Formula & Symmetry & System & Theory & Result \\
\hline
P4/nmm NaMgAs(001) on Cmc21 HfGeTe4(010) & - & - & ML-r2SCAN+rVV10 with HSE06 band edges & conduction band offset Ec(NaMgAs) − Ec(HfGeTe₄) 1.30 eV \\
P42/mbc SeO2(100) on I-42d AgGaTe2(110) & - & - & ML-r2SCAN+rVV10 & interfacial dipole 0.14 eV \\
Sr2WMnO6 & P21/c & - & ML-r2SCAN+U & me* (DOS) 4.1 mₑ \\
Li3YGe4 & I-43d & - & ML-r2SCAN meta-GGA & cohesive energy (E_coh) 3.44 eV per atom \\
Li₆MnS₂Te₈Y₄ & P1̄ & at 300 K & ML-r2SCAN meta-GGA & phonon frequency at which cumulative κ_lat reaches 50% of the total 32.0 cm^-1 \\
Ca₄Nb₂O₁₂W & Cm & at 300 K & ML-r2SCAN meta-GGA & heat capacity at constant volume (Cv) 2.52 MJ/(m³ K) \\
Dy₅Li₆Sn₉ & Cmcm & - & ML-r2SCAN meta-GGA & N(EF) including spin-orbit coupling 0.220 per eV per atom \\
YGeInTe3 & Cmcm & - & ML-r2SCAN+rVV10 shifted to the HSE06 gap & n∞ 3.87 \\